ML estimates for materials that may not exist (not simulated directly)

Formula  Symmetry  System  Functional  Remark  Result
InAs/In0.5Al0.5As0.75P0.25 heterostructure, pseudomorphic on InP(001)  -  -  ML-HSE06 + spin-orbit coupling  this method failed a lab check  valence band discontinuity ΔEv (positive if higher in InAs) 0.47 eV
Au(111) on SrF2(111) (fluorite structure)  -  -  ML-r2SCAN+rVV10 with HSE06 band edges  -  n-SBH 4.55 eV
Rb3TiBr6  Cmcm  -  ML-DFT-HSE06  -  predicted band gap 2.64 eV
Ta3InSnSe9  P6_3/mcm  -  ML-r2SCAN+rVV10  -  incompressibility 33.7 GPa
tetragonal MgF2(100) on proustite Ag3AsS3(11-20)  -  -  ML-r2SCAN+rVV10 with HSE06 band edges  -  valence band discontinuity ΔEv (positive if higher in MgF2) -5.76 eV
Y2La2Pd15  R-3m  Pd vacancy migration, path: the easiest  ML-r2SCAN on a learned potential's paths  -  Em 1.06 eV
Au(001) on TiN(001) (rock salt structure)  -  -  ML-r2SCAN+rVV10  this method failed a lab check  work of separation 1.80 J m⁻²
4H-SiC(0001)–Hf interface  -  -  ML-r2SCAN with HSE06 band edges  this method failed a lab check  n-SBH 1.06 eV
Cs3K2NpO6  C2/m  -  ML-DFT-r2SCAN  -  effective mass (holes) 4.0 mₑ
GaSb  F-43m  C-on-Sb substitution  ML-r2SCAN+rVV10 with HSE06 band edges  further charges may be stable  acceptor ionization energy (0/-) 0.02 eV
Be4TiN4  I422  -  ML-DFT-r2SCAN  -  predicted band gap 2.03 eV
4H-SiC(0001)–TaSn2 interface  -  -  ML-r2SCAN with HSE06 band edges  this method failed a lab check  n-SBH 0.91 eV